ML-r2SCAN gives tetragonal La2Ir2Sn (P4/mbm, No. 127) a shear modulus of 28 GPa.
an ML model of a dielectric-dependent hybrid + spin-orbit coupling predicts that the KTa0.5Sb0.5O3–PbSnO3 heterointerface, strained to GdScO3 (001) (remark: this method failed a lab check) has a conduction band discontinuity ΔEc (positive if higher in PbSnO3) of -1.0 eV.
ML-r2SCAN, quasi-harmonic to first order predicts that orthorhombic CaNdAl3Te7 (Cmm2, No. 35) has a mean linear thermal expansion coefficient at 300 K from r2SCAN of 12 ppm/K.
ML-r2SCAN+rVV10 predicts that V-terminated SrVO3(001) with a Ni(111) overlayer (remark: this method failed a lab check) has a work of separation W_sep of 1.9 J/m².
ML-r2SCAN predicts that rhombohedral LiYGe2O6 (R-3m, No. 166) has a compression modulus of 130 GPa.
ML-r2SCAN predicts that the (20-1) surface of monoclinic Ba2H(VO4)2 (C2/m, No. 12) (from the bulk band edges) has a valence band maximum below the vacuum level of 6.3 eV.
ML-r2SCAN gives the (110) surface of Ta5Zn (Cmmm) a γ_surf of 2.6 J/m².
ML-r2SCAN predicts that In and Co on each other's sites in Co3In (Pm-3m) (charge: 0) has a defect formation energy E_form of a closely spaced antisite pair of 0.7 eV.